Surrogate-model predictions

crystal  space group  system  functional  remark  result
zinc-blende SiGe  F-43m  S on Ge's site next to Sc on Ge's site, an ordered alloy  ML-estimated hybrid DFT (HSE06)  -  E<sub>bind</sub> (S<sub>Ge</sub><sup>•</sup> + Sc<sub>Ge</sub>′ → (S<sub>Ge</sub>-Sc<sub>Ge</sub>)<sup>×</sup>, positive if bound) 0.61 eV
β-Ga2O3  C2/m  Cd on Ga's site next to a vacancy of O  estimated hybrid DFT (HSE06)  shallow levels aren't counted  (-/+) defect level above the top of the valence band 3.06 eV
HfZrO4  Pc  C on Hf's site next to P on Zr's site, an ordered alloy  surrogate hybrid DFT (HSE06)  -  E<sub>bind</sub> (C<sub>Hf</sub><sup>×</sup> + P<sub>Zr</sub><sup>•</sup> → (C<sub>Hf</sub>-P<sub>Zr</sub>)<sup>•</sup>, positive if bound) 1.24 eV
hexagonal GaN  -  complex of N-site P and Ga-site Mn  ML-hybrid DFT (HSE06)  -  E<sub>bind</sub> (neutral pair from neutral constituents, positive if bound) 0.64 eV
GeO2  P3121  Fe migration by the interstitial mechanism, α-quartz, charge 0  estimated DFT (r2SCAN)  -  migration barrier 0.41 eV
fluorite CaF<sub>2</sub>  -  complex of Ca-site Zr and Ca-site Si  surrogate hybrid DFT (HSE06)  shallow levels aren't counted  (3-/2-) defect level above the top of the valence band 9.36 eV
wurtzite ZnO  -  complex of an interstitial H atom and Zn-site Ge  ML-hybrid DFT (HSE06)  shallow levels aren't counted  (+/3+) defect level above the top of the valence band 1.65 eV
YF<sub>3</sub>  Pnma, #62  interstitial N (N<sub>i</sub>) diffusion, orthorhombic, 3+ charge state  ML-estimated hybrid DFT (HSE06)  -  migration barrier 0.96 eV
sinoite (Si<sub>2</sub>N<sub>2</sub>O)  -  complex of a Si antisite on the O site and N-site I  ML-hybrid DFT (HSE06)  -  E<sub>bind</sub> (neutral pair from neutral constituents, positive if bound) 3.04 eV
zinc-blende GaAs  -  complex of an interstitial H atom and Ga-site Ti  ML-predicted hybrid DFT (HSE06)  -  E<sub>bind</sub> (Ti<sub>Ga</sub><sup>×</sup> + H<sub>i</sub>′ → (Ti<sub>Ga</sub>-H<sub>i</sub>)′, positive if bound) 0.45 eV
wurtzite AlN  P63mc  Mn on Al's site next to Te on N's site  ML-predicted hybrid DFT (HSE06)  -  E<sub>bind</sub> (n-type limit, E<sub>F</sub> = E<sub>c</sub>, positive if bound) 1.27 eV
BN  F-43m  K migration by the interstitial mechanism, zinc-blende, charge +1  ML-predicted DFT (r2SCAN)  -  migration barrier 1.85 eV
cubic Sc<sub>2</sub>O<sub>3</sub>  -  complex of Sc-site Cu and O-site C  ML-predicted hybrid DFT (HSE06)  -  E<sub>bind</sub> (C<sub>O</sub><sup>•</sup> + Cu<sub>Sc</sub>′ → (C<sub>O</sub>-Cu<sub>Sc</sub>)<sup>×</sup>, positive if bound) 3.3 eV
4H-SiC  P6<sub>3</sub>mc, #186  complex of an interstitial Ni atom and an interstitial Mn atom  ML-predicted hybrid DFT (HSE06)  -  E<sub>bind</sub> (Mn<sub>i</sub><sup>••</sup> + Ni<sub>i</sub><sup>•</sup> → (Mn<sub>i</sub>-Ni<sub>i</sub>)<sup>•••</sup>, positive if bound) -0.06 eV
diamond cubic Si  Fd-3m  Au on Si's site next to interstitial N  ML-hybrid DFT (HSE06)  -  E<sub>bind</sub> (E<sub>F</sub> = E<sub>v</sub> + E<sub>g</sub>/2, positive if bound) 1.46 eV
β-Si<sub>3</sub>N<sub>4</sub>  -  complex of Si-site Mg and Si-site C  ML-estimated hybrid DFT (HSE06)  shallow levels aren't counted  (-/0) defect level above the top of the valence band 0.94 eV
anatase TiO2  I41/amd  Al on Ti's site next to As on Ti's site  estimated hybrid DFT (HSE06)  shallow levels aren't counted  (2-/0) defect level above the top of the valence band 3.42 eV
cuprite Cu<sub>2</sub>O  -  complex of an O vacancy and Cu-site Sc  ML-predicted hybrid DFT (HSE06)  shallow levels aren't counted  (0/+) defect level above the top of the valence band 1.54 eV
α-Al<sub>2</sub>O<sub>3</sub>  -  complex of an Al vacancy and O-site C  estimated hybrid DFT (HSE06)  shallow levels aren't counted  (-/+) defect level below the bottom of the conduction band 5.02 eV
monoclinic HfO<sub>2</sub>  -  complex of an interstitial Ni atom and Hf-site Ba  estimated hybrid DFT (HSE06)  -  E<sub>bind</sub> (Ba<sub>Hf</sub><sup>×</sup> + Ni<sub>i</sub><sup>••</sup> → (Ba<sub>Hf</sub>-Ni<sub>i</sub>)<sup>••</sup>, positive if bound) 0.75 eV
zinc-blende CdTe  -  complex of a Te vacancy and Cd-site Mo  ML-hybrid DFT (HSE06)  -  E<sub>bind</sub> (Mo<sub>Cd</sub><sup>•</sup> + V<sub>Te</sub><sup>••</sup> → (Mo<sub>Cd</sub>-V<sub>Te</sub>)<sup>•••</sup>, positive if bound) -0.48 eV
CuAu-I ordered InGaAs2  P-4m2  Sc on In's site next to Ti on Ga's site, an ordered alloy  ML-estimated hybrid DFT (HSE06)  -  E<sub>bind</sub> (Sc<sub>In</sub><sup>×</sup> + Ti<sub>Ga</sub><sup>•</sup> → (Sc<sub>In</sub>-Ti<sub>Ga</sub>)<sup>•</sup>, positive if bound) -0.01 eV
CoSi2  Fm-3m  Pd migration by the vacancy mechanism, fluorite-type, on Si's site, paired with a vacancy of Si  ML-predicted DFT (r2SCAN)  -  migration barrier 1.86 eV
2H-WS<sub>2</sub>  P6<sub>3</sub>/mmc, #194  complex of an interstitial Li atom and an interstitial K atom  ML-predicted hybrid DFT (HSE06)  -  E<sub>bind</sub> (K<sub>i</sub><sup>•</sup> + Li<sub>i</sub><sup>•</sup> → (K<sub>i</sub>-Li<sub>i</sub>)<sup>••</sup>, positive if bound) -0.35 eV
MgO  Fm-3m  Sr on Mg's site next to interstitial C  ML-estimated hybrid DFT (HSE06)  -  E<sub>bind</sub> (Sr<sub>Mg</sub><sup>×</sup> + C<sub>i</sub><sup>•</sup> → (Sr<sub>Mg</sub>-C<sub>i</sub>)<sup>•</sup>, positive if bound) 0.25 eV
rutile SnO2  P42/mnm  La on Sn's site next to Te on O's site  ML-predicted hybrid DFT (HSE06)  -  E<sub>bind</sub> (La<sub>Sn</sub>′ + Te<sub>O</sub><sup>×</sup> → (La<sub>Sn</sub>-Te<sub>O</sub>)′, positive if bound) 0.43 eV
C  Fd-3m  vanadium migration by the vacancy mechanism, diamond-cubic, on C's site, paired with a vacancy of C, charge 0  estimated DFT (r2SCAN)  -  migration barrier 7.93 eV
BAs  F-43m  Ti migration by the interstitial mechanism, zinc-blende, charge +4  ML-hybrid DFT (HSE06)  -  migration barrier 2.72 eV
diamond-cubic Ge  Fd-3m, #227  complex of Zn on a lattice site and Bi on a lattice site  ML-predicted hybrid DFT (HSE06)  -  E<sub>bind</sub> (Bi<sub>Ge</sub><sup>•</sup> + Zn<sub>Ge</sub>′′ → (Bi<sub>Ge</sub>-Zn<sub>Ge</sub>)′, positive if bound) 0.8 eV
GaSb  F-43m, #216  interstitial W (W<sub>i</sub>) diffusion, zinc-blende, 2+ charge state  ML-predicted DFT (r2SCAN)  -  migration barrier 1.02 eV
baddeleyite (ZrO<sub>2</sub>)  -  complex of Zr-site Nb and Zr-site Nb  ML-hybrid DFT (HSE06)  -  E<sub>bind</sub> (Nb<sub>Zr</sub><sup>×</sup> + Nb<sub>Zr</sub><sup>×</sup> → (Nb<sub>Zr</sub>-Nb<sub>Zr</sub>)<sup>×</sup>, positive if bound) 0.12 eV
TiC  Fm-3m, #225  diffusion of Ti-site Zn via Ti vacancies, rock-salt  surrogate DFT (r2SCAN)  -  migration barrier 4.8 eV